Neural-network predictions for materials that may not exist (not simulated directly).

crystal; theory; remark; separation work [J/m^2]
cubic perovskite RbCaF3 (100)/α-GaF3 (11-20) stack; ML-r2SCAN+rVV10; this method failed a lab check; 0.90
cubic KBr (100)/α-SrTa2O6 (100) stack; ML-r2SCAN+rVV10; this method failed a lab check; 0.46
antifluorite Na2O (111)/chalcopyrite CuBS2 (101) stack; ML-r2SCAN+rVV10; this method failed a lab check; 0.96
cubic KHgF3 (100)/monoclinic Cu6Sn5 (100) stack; ML-r2SCAN+rVV10; this method failed a lab check; 1.72
wurtzite-kesterite Ag2ZnSiS4 (010)/cubic MgAu (100) stack; ML-r2SCAN+rVV10; this method failed a lab check; 1.13
rhombohedral RhF3 (01-12)/tetragonal SnO2 (100) stack; ML-r2SCAN+rVV10; this method failed a lab check; 1.74
body-centered cubic Nb (110)/tetragonal TiAlN2 (110) [rock salt (100)] stack, fit 3; ML-r2SCAN+rVV10; this method failed a lab check; 2.77
hexagonal La (0001)/cubic BAs (100) stack; ML-r2SCAN+rVV10; this method failed a lab check; 2.89